Surrogate-model predictions

With surrogate HSE06, we obtain for lithium replacing a hafnium atom paired with an Y_Hf substitution in monoclinic HfO2 (remark: shallow levels aren't counted) a ε(-1/-2) − E_V of 1.4 eV.
Calculations on a pair made of vanadium in an interstitial position and a substitutional antimony impurity in diamond cubic Si with estimated hybrid DFT (HSE06) (remark: shallow levels aren't counted) yield a transition level ε(+2/+1) measured from the VBM of 0.63 eV.
Calculations on a nearest-neighbor pair of oxygen in place of one hafnium atom and cadmium replacing a zirconium atom in HfZrO4 (space group Pc) (an ordered alloy) with ML-predicted HSE06 (remark: shallow levels aren't counted) yield an energy of the +2/+1 transition above the valence band top of 0.82 eV.
Calculations on a defect pair of vanadium at an interstitial site and manganese at an interstitial site in beta-gallia with ML-HSE06 (remark: shallow levels aren't counted) yield an ε(4+/3+) − E_v of 2.09 eV.
Calculations on Si at a N site next to Zn at an Al site in wurtzite AlN (space group P63mc) with ML-HSE06 (remark: shallow levels aren't counted) yield a location of ε(+1/0) above the valence band edge of 1.93 eV.
With ML-estimated HSE06, we obtain for Be on Al's site next to La on Al's site in α-Al2O3 (space group R-3c) (remark: shallow levels aren't counted) a position of the +1/0 level above the VBM of 1.2 eV.
With estimated HSE06, we obtain for C on N's site next to Mg on Si's site in β-Si3N4 (remark: shallow levels aren't counted) a transition level above valence band (-1/-2) of 2.71 eV.
Calculations on the first-neighbour pair formed by the Cd-on-Si substitution and a single Sn atom replacing Hf in hafnon, HfSiO4 with surrogate HSE06 (remark: shallow levels aren't counted) yield a position of the +2/+1 level above the VBM of 0.03 eV.
Calculations on the N interstitial directly beside the Cl_i defect in 4H-SiC with surrogate HSE06 (remark: shallow levels aren't counted) yield a (+2/+1) level measured from the valence band maximum of 0.76 eV.
With ML-predicted HSE06, we obtain for Sr replacing a Ga atom beside Mg on the Ga site in cubic GaAs (remark: shallow levels aren't counted) a thermodynamic charge transition level (+1/0) from the valence band of 0 eV.
With estimated HSE06, we obtain for W on Mo's site next to interstitial Cl in bulk 2H-MoS2 (remark: shallow levels aren't counted) a transition level above valence band (+1/0) of 0.79 eV.
With ML-predicted HSE06, we obtain for the F_i-N_i pair in alpha-GaN (remark: shallow levels aren't counted) a transition level above valence band (+1/0) of 1.12 eV.
With ML-HSE06, we obtain for the F_O-La_Si complex in Si2N2O (space group Cmc21) (remark: shallow levels aren't counted) a transition level for +1/0 relative to the VBM of 0.83 eV.
Calculations on the Ge_Mg-F_i complex in MgO (space group Fm-3m) with ML-predicted HSE06 (remark: shallow levels aren't counted) yield a ε(-1/-3) above the valence band maximum of 6.51 eV.
Calculations on the N_F substitutional defect next to an empty Ca lattice site in CaF2 (space group Fm-3m) with ML-predicted HSE06 (remark: shallow levels aren't counted) yield a position of the +3/+2 level above the VBM of 1.29 eV.
With ML-predicted HSE06, we obtain for interstitial Ni beside S on the O site in α-quartz GeO2 (space group P3121) (remark: shallow levels aren't counted) a transition level above valence band (+3/+2) of 0.05 eV.